A fitted model's guesses for possibly hypothetical materials.

orthorhombic Rb2PtS2(011) deposited on orthorhombic CoAsS(010) by ML-r2SCAN+rVV10 (remark: this method failed a lab check) → work of separation (WoS) 0.51 J m-2
cubic BaS(100) deposited on cubic CdTe(110) by ML-r2SCAN+rVV10 (remark: this method failed a lab check) → work of separation (WoS) 0.36 J m-2
tetragonal Mn3Ga(001) deposited on cubic GaSb(100) by ML-r2SCAN+rVV10 (remark: this method failed a lab check) → work of separation (WoS) 2.30 J m-2
hexagonal MoTe2(0001) deposited on trigonal Mg3Sb2(0001) by ML-r2SCAN+rVV10 (remark: this method failed a lab check) → work of separation (WoS) 0.43 J m-2
rhombohedral Bi2Te2Se(0001) deposited on orthorhombic LiC(112) by ML-r2SCAN+rVV10 (remark: this method failed a lab check) → work of separation (WoS) 0.23 J m-2
I41md TaAs(001) on P42/mnm MgH2(100) by ML-r2SCAN+rVV10 (remark: this method failed a lab check) → work of separation (WoS) 2.56 J m-2
cubic BAs(111)B deposited on rhombohedral KYS2(0001) by ML-r2SCAN+rVV10 (remark: this method failed a lab check) → work of separation (WoS) 0.43 J m-2
Pm-3m BaMoO3(100) on Pm-3m SrTiO3(100) by ML-r2SCAN+rVV10 (remark: this method failed a lab check) → work of separation (WoS) 2.96 J m-2